Machine-learning estimates for materials that may not exist (not first-principles results).

With ML-r2SCAN+rVV10 with HSE06 band edges, we obtain for Fm-3m NaCl(100) on F-43m InAs(110) a valence band step from InAs to NaCl of -3.10 eV.

Calculations on Fm-3m ZrO2(110) on Cmcm La3TaO7(001) with ML-r2SCAN+rVV10 with HSE06 band edges yield a valence band step from La3TaO7 to ZrO2 of -0.24 eV.

Calculations on a rhombohedral Ga2O3(01-12)/trigonal HfS2(0001) junction with ML-r2SCAN+rVV10 with HSE06 band edges yield a valence band step from HfS2 to Ga2O3 of -0.92 eV.

With ML-r2SCAN+rVV10 with HSE06 band edges, we obtain for a cubic C(100)/rock-salt NiO(100) junction a valence band step from NiO to C of 0.52 eV.